Calculated results with some random noise added

monoclinic gallium oxide, Be at the Ga position / approximate HSE / (+1/0) donor level above the valence band: 1.05 eV
cubic scandium oxide, F at the O position complexed with Zr at the Sc position / approximate HSE / (0/−1) acceptor level above the valence band: 5.08 eV
monoclinic zirconia, Ge at the Zr position complexed with N at the O position / approximate HSE / (+4/+3) transition level above the valence band: 0.63 eV
c-silicon, B on a lattice site complexed with Ga on a lattice site / approximate HSE / (0/−1) acceptor level above the valence band: -0.01 eV
wurtzite gallium nitride, As at the N position complexed with Li at the Ga position / approximate HSE (remark: As_N–Li_Ga can rearrange into a lower defect) / (0/−1) acceptor level above the valence band: 1.3 eV
zinc-blende aluminum arsenide, As vacancy / approximate HSE / (+3/+1) transition level above the valence band: 0.23 eV
monoclinic HfO2 in P21/c, Sc on Hf's site next to interstitial H / approximate HSE / (+1/0) donor level above the valence band: 0.29 eV
cubic Y2O3 in Ia-3, Ca on Y's site next to N on O's site / approximate HSE / (−1/−2) double acceptor level above the valence band: 3.03 eV